According to ML-DFT-HSE06, an Yb-on-Ge substitution in Li₂CaMg₂GeTe₂ (R3̄m) (remark: further charges may be stable) has an acceptor ionization energy (0/-) of 0.9 eV. According to ML-DFT-HSE06, a Cr-on-Mg substitution in Th₃Mg₆V₃N₁₃ (P1) (remark: further charges may be stable) has an acceptor ionization energy (0/-) of 2.6 eV.